Values estimated by a neural network for known or invented materials (not simulated directly):

When Os3Ti on an a-SiO2 substrate is calculated with ML-r²SCAN (remark: a learned potential made the glass), the unrelaxed interfacial separation energy per unit area is 1.71 J m⁻².
When a (100) slab of cubic double perovskite barium zinc tungstate is calculated with ML-GGA-PBEsol, the surface formation energy is 1.14 J m⁻².
When MgV2Ru3 in P-3m1 is calculated with ML-PBEsol + spin-orbit coupling, the bulk resistivity at room temperature is 31.6 μΩ cm.
We ran ML-HSE06 + spin-orbit coupling on In0.4375Al0.5625As/In0.25Al0.375Ga0.375As on InP(001) (remark: this method failed a lab check) and found that its conduction band offset E_c(In0.25Al0.375Ga0.375As) − E_c(In0.4375Al0.5625As) is -0.15 eV.
We ran ML-HSE06 on the (010) surface of Y2TlVO6 in P21/c (from the bulk band edges) and found that its ionization potential (IP) is 6.00 eV.
When the KTaxNb1−xO3 (x = 0.5)–BaTiO3 heterointerface on a (001) SrZr0.75Sn0.25O3 substrate is calculated with an ML model of a dielectric-dependent hybrid + spin-orbit coupling (remark: this method failed a lab check), the conduction band offset E_c(BaTiO3) − E_c(KTa0.5Nb0.5O3) is 0.10 eV.
When triclinic Sn2Ta23Sc9N31 in P1 is calculated with ML-r2SCAN, quasi-harmonic to first order, the α_V/3 at room temperature (r2SCAN) is 6.0 ppm/K.
We ran ML-r²SCAN on the a-SiO2/a-HfO2 interface with C–Y oxide interlayer (cation ratio 50:50) (remark: a learned potential made the glass; this method failed a lab check; the HfO2 is largely crystalline) and found that its threshold-voltage change (ΔV_TH) is -0.421 V.
When cubic CaSr3Ba2S6 in P4_332 is calculated with ML-r2SCAN+rVV10, the conduction-band effective mass is 0.48 m_e.
When PaMn8Cu35 in R-3m is calculated with ML-r²SCAN, the Drude plasma energy ħΩ_p is 3.18 eV.
When hexagonal GaBa6Sb2 in P-62m is calculated with ML-r2SCAN+rVV10, the predicted band gap is 0.00 eV.
We ran ML-GGA-PBEsol on Ti2Mn4NiAl3 in R-3m and found that its predicted band gap is 0.00 eV.
We ran ML-r2SCAN+rVV10 on hexagonal C6H12Ba2O12S2 in P6_3/mmc (remark: without LO-TO splitting) and found that its highest optical phonon frequency at Γ is 3507 cm⁻¹.
When Ir(001) on top of Y2Si2O7(111) is calculated with ML-r2SCAN+rVV10 with HSE06 band edges, the E_c − E_F at the interface is 2.97 eV.
We ran ML-r2SCAN+rVV10 on Fm-3m ZrO2(111) grown on P-3m1 Sm2O2Se(01-11) (remark: this method failed a lab check) and found that its interface separation energy is 1.46 J m⁻².
We ran ML-r²SCAN on an AuPb2/GaAs(001) Schottky contact and found that its interfacial energy γ is 0.67 J m⁻².